Machine-learning estimates for materials that may not exist

* tetragonal Ga2La2N6Y (No. 139): ML-r2SCAN meta-GGA predicted E_gap 0.0 eV
* monoclinic Ag3CeCl7 (No. 8): ML-r2SCAN+rVV10 electron effective mass m* 46 m_e
* NbCrFe4Te6Se2O24 (C2/m): ML-r2SCAN+U (remark: without LO-TO splitting) highest phonon wavenumber at q = 0 (without LO–TO splitting) 880 cm^-1
* Co host with Mn solute at T = 600 K: ML-r2SCAN meta-GGA free energy of solute segregation to grain boundaries -0.3 eV
* single-layer GaSe in contact with Hf(0001): ML-r2SCAN+rVV10 work per unit area to rigidly separate the interface 4.3 J/m²
* Nb, dilute limit of Ti doping: ML-r2SCAN meta-GGA solution enthalpy referenced to the pure solute element 0.2 eV
* cubic Ga16Ti13 (211) surface (No. 217): ML-r2SCAN meta-GGA surface energy per unit area 1.7 J/m²
* orthorhombic Al3GaW16 (No. 36): ML-HSE06 hybrid DFT predicted E_gap 0.0 eV
* SrxPb1−xSnO3 (x = 0.5)/SrxPb1−xTiO3 (x = 0.5) on PbHfO3(001): an ML model of a dielectric-dependent hybrid + spin-orbit coupling (remark: this method failed a lab check) conduction band offset ΔE_c (positive if lower in Sr0.5Pb0.5SnO3) -0.2 eV
* monoclinic Mg2N4PtTi (No. 14), Pm_Pt: ML-HSE06 hybrid DFT (remark: further charges may be stable; 4f levels left out) ε(0/−) − E_v 0.0 eV
* Ti5Ge3/InAlP2(001) interface: ML-r2SCAN with HSE06 band edges (remark: this method failed a lab check) electron Schottky barrier 1.1 eV
* Al host with W solute at T = 750 K: ML-r2SCAN meta-GGA free energy of solute segregation to grain boundaries -0.3 eV
* HfSiO4 covered by NiPd: ML-r2SCAN meta-GGA (remark: a learned potential made the glass; this method failed a lab check) effective work function 4.9 eV
* triclinic Ho2O13Te5 (-113) surface (No. 2), from the bulk band edges: ML-r2SCAN meta-GGA (remark: 4f levels left out) ionization potential (IP) 6.2 eV
* AuAl2/BP(110) interface: ML-r2SCAN meta-GGA interfacial energy 1.7 J/m²
* a-Si–N–H (65 at.% Si, 16 at.% N and 19 at.% H, 2.361 g/cc): ML-r2SCAN+rVV10 (remark: a learned potential made the glass) energy of formation -0.1 eV atom⁻¹
* tetragonal Al3MnY4 (201) surface (No. 123): ML-GGA-PBEsol surface energy per unit area 1.3 J/m²
* orthorhombic CuGa2 (No. 63), one gallium and one copper atom with their lattice sites swapped, charge: 0: ML-r2SCAN meta-GGA energy required to interchange two atoms on nearby lattice sites 0.7 eV
* Ir in Ru at 750 K: ML-r2SCAN meta-GGA free energy of solute segregation to grain boundaries -0.2 eV
* rhombohedral Ag2F9HfO3W2 (01-18) surface (No. 155): ML-r2SCAN meta-GGA ionization potential (IP) 5.4 eV
* a-Si0.56Zr0.25Al0.19O1.905: ML-r2SCAN+rVV10 (remark: a learned potential made the glass) elastic modulus 81 GPa
* triclinic O6RbSbU (No. 1): ML-r2SCAN, with HSE06's ε∞ ε(0) 11
* cubic ZrO2(110)/monoclinic Ag2GeS3(010) interface: ML-r2SCAN+rVV10 (remark: this method failed a lab check) work of separation (WoS) 1.2 J/m²
* P21/c As2Se3(010) on Pm-3m CdGeO3(110): ML-r2SCAN+rVV10 with HSE06 band edges valence band offset ΔE_v (positive if lower in CdGeO3) 2.0 eV